Surrogate-model predictions

According to ML-estimated r2SCAN+rVV10, WSi2(101) [I4/mmm] on a BaNb4O6(001) [P4/mmm] substrate has an ideal work of separation of 1.6 J m-2.
At the ML-estimated r2SCAN+rVV10 level, Pnma Cr3C(001) on I4/mcm Fe2B(101) shows an ideal work of separation of 5.7 J m-2.